Surrogate-model predictions

{"compound": "alpha-quartz GeO2", "space_group": "P3121", "system": "nearest-neighbor pair of beryllium in place of one germanium atom and silver in place of one germanium atom", "method": "surrogate HSE06", "remark": "shallow levels aren't counted", "-2/-3 charge-state transition energy above the VBM [eV]": 3.78}
{"compound": "CaF2", "space_group": "Fm-3m", "system": "complex of Ga on the Ca site and N substituting for F", "method": "ML-estimated HSE06", "stabilization energy of the pair in Ga_Ca(+1) + N_F(+2) → Ga_Ca–N_F(+3) [eV]": 0.33}
{"compound": "alpha-Al2O3", "system": "Zr_Al substitution next to a Cl_i interstitial", "method": "surrogate HSE06", "binding energy evaluated at the valence band's top [eV]": -0.4}
{"compound": "hexagonal GaN", "system": "first-neighbour pair formed by Fe substituting for Ga and one Ti atom in place of a host Ga atom", "method": "surrogate HSE06", "neutral-state association energy [eV]": 0.82}